Approximate values: calculated results with some random noise added.

Within approximate r2SCAN+rVV10, the work of separation for Mo(110) on MoN(0001) (δ-MoN structure) comes to about 4.63 J/m2.
Modelling a Σ17(223) grain boundary in Cu with substitutional S at the loose site with approximate HSE06 (VASP, on a learned potential's structure, coarse mesh), one finds that the segregation energy per defect is about -0.2 eV.
For O on Se's site next to a vacancy of Se in 2H-WSe2 (P63/mmc), the binding energy of the complex (isolated defects minus complex) for neutral pair from neutral constituents at the approximate HSE06 level of theory is -0.33 eV.
Going by approximate r2SCAN, the [0 0 1] migration barrier for Ti interstitial migration in zirconium silicate (ZrSiO4) (I4_1/amd, No. 141, zircon-type, doubly positive, unpaired electrons: 2) should be 0.12 eV.
The approximate HSE06 number for the binding energy of the complex (isolated defects minus complex) for neutral pair from neutral constituents of the (C_O + N_O) complex in ordered Hf0.5Zr0.5O2 (Pc, No. 7, compositionally ordered alloy) (remark: a level of C_O–N_O may be missing) is 2.80 eV.
For the (Hf_Zr + Ti_Zr) complex in monoclinic zirconia, the (−1/0) thermodynamic transition level below the conduction band edge expected from approximate HSE06 is about 1.2 eV.
Note on the (F_O + H_i) complex in zircon (ZrSiO4): (0/+2) thermodynamic transition level above the valence band edge with approximate HSE06 is about 3.4 eV.
[approximate r2SCAN] The upper bound to the energy barrier for migration in three dimensions for Sn interstitial migration in germanium dioxide (GeO2) (P3_121, No. 152, α-quartz, doubly positive) is 1.15 eV.
Question: For the (B_C + Mg_Si) complex in 4H-silicon carbide (remark: B_C–Mg_Si can rearrange into a lower defect), what is the metastable (+1/+2) thermodynamic transition level below the conduction band edge in approximate HSE06? Answer: 2.7 eV.
Next is cadmium substituted for gallium or indium at the interface between In0.5Ga0.5P and the GaAs(001) substrate (1.56×10¹⁴ cm⁻²), where approximate HSE06 puts the energy on the Ga site in the first atomic layer of In0.5Ga0.5P relative to the main interface site at 0.00 eV.
Approximate r2SCAN predicts the change in the band offsets of GaP relative to Si for an interstitial O atom at the GaP-on-Si(001) interface (0.84×10¹⁴ cm⁻²) to be about 0.00 eV.
[approximate r2SCAN] The unrelaxed work of separation for Pt3Re on amorphous Al2O3 (remark: a learned potential made the glass) is about 1.16 J/m2.
